Rough figures, taken from calculations and perturbed at random.

Within approximate HSE06, the metastable (6+/5+) charge transition level below the CBM for a Si_Hf-S_O pair in m-HfO2 (remark: a level of S_O–Si_Hf may be missing) comes to about 4.35 eV.
The vacancy–solute binding energy (positive values indicate attraction) obtained with approximate r2SCAN for vacancy-mediated W diffusion on the Ti sublattice in hcp Ti (P63/mmc) is about 0.1 eV.
For reference, the approximate HSE06 (VASP, unrelaxed) change in electron Schottky barrier height for the S-for-Si substitution in layer 5 of wide a-Ti0.50(Si,Ge)0.50/Si0.5Ge0.5 interface sample 3 (site 3, NN: 1 Ge + 3 Si) is -0.74 eV.
The approximate PBE0 number for the binding energy E_b for Ga_Sn⁰ + V_O²⁺ → (Ga_Sn–V_O)²⁺ (> 0 is attractive) of a V_O-Ga_Sn pair in rutile SnO2 (P42/mnm) is about 1.07 eV.
